Neural-network predictions (not calculations)

Q: What does ML-HSE06 + SOC give for AlAs0.5625P0.4375/In0.0625Al0.8125Ga0.125As0.4375P0.5625 on GaAs(001) (remark: this method failed a lab check)?
A: The CBM of the second layer relative to the first layer is 0.06 eV.

Q: What does ML-HSE06 + SOC give for the interface of In0.625Al0.0625Ga0.3125As with In0.5Al0.5As0.5P0.5 on InAs0.625P0.375(001) (remark: this method failed a lab check)?
A: The CBM of the second layer relative to the first layer is 0.75 eV.

Q: What does ML-HSE06 + SOC give for In0.9375Ga0.0625P/InAs0.875P0.125 on GaSb(110) (remark: this method failed a lab check)?
A: The CBM of the second layer relative to the first layer is -0.20 eV.

Q: What does ML-HSE06 + SOC give for the interface of Si0.78125Ge0.21875 with Si0.28125Ge0.71875 on Si0.28125Ge0.71875(110) (remark: this method failed a lab check)?
A: The CBM of the second layer relative to the first layer is 0.31 eV.

Q: What does ML-HSE06 + SOC give for the interface of InSb with In0.3125Al0.25Ga0.4375As0.4375Sb0.5625 on AlP0.5Sb0.5(001) (remark: this method failed a lab check)?
A: The CBM of the second layer relative to the first layer is 0.37 eV.

Q: What does ML-HSE06 + SOC give for the interface of In0.6875Ga0.3125As0.5625Sb0.4375 with AlSb on InAs(001) (remark: this method failed a lab check)?
A: The CBM of the second layer relative to the first layer is 1.07 eV.

Q: What does ML-HSE06 + SOC give for the interface of In0.75Ga0.25As0.8125Sb0.1875 with In0.75Al0.25As0.25P0.75 on GaSb(110) (remark: this method failed a lab check)?
A: The CBM of the second layer relative to the first layer is 0.36 eV.

Q: What does ML-HSE06 + SOC give for the interface of GaAs0.5625Sb0.4375 with In0.1875Ga0.8125As0.1875Sb0.8125 on InP(001) (remark: this method failed a lab check)?
A: The CBM of the second layer relative to the first layer is 0.17 eV.

Task: estimate the ML-HSE06 + SOC result for the interface of In0.1875Al0.125Ga0.6875P with Al0.5Ga0.5As on GaAs(001) (remark: this method failed a lab check).
Answer: CBM of the second layer relative to the first layer 0.21 eV

Q: What does ML-HSE06 + SOC give for CdSe0.25Te0.75/InSb on InSb(001) (remark: this method failed a lab check)?
A: The CBM of the second layer relative to the first layer is -0.25 eV.

Task: estimate the ML-HSE06 + SOC result for the interface of In0.25Ga0.75As0.125P0.875 with In0.125Ga0.875As on InP(110) (remark: this method failed a lab check).
Answer: CBM of the second layer relative to the first layer -0.28 eV

Task: estimate the ML-HSE06 + SOC result for the interface of In0.25Ga0.75As with GaAs0.1875P0.8125 on ZnSe(001) (remark: this method failed a lab check).
Answer: CBM of the second layer relative to the first layer 0.39 eV